compound  symmetry  method  remark  result
Pb2Te3  R-3m  ML-r²SCAN  -  predicted energy band gap 0.0 eV
In–Zn–Ga–Ti–O glass (22.8 at.% In, 7.3 at.% Zn, 6.9 at.% Ga, 3.7 at.% Ti and 59.3 at.% O)  -  ML-r²SCAN+rVV10  a learned potential made the glass  mass density ρm 6.2 g/cc
PtSi(011) on Te2SO7(010)  -  ML-r²SCAN+rVV10 with HSE06 band edges  this method failed a lab check  barrier height ΦBn 0.9 eV
amorphous Al51Ti40Sc9 oxide  -  ML-r²SCAN  a learned potential made the glass  per-atom formation energy -3.1 eV per atom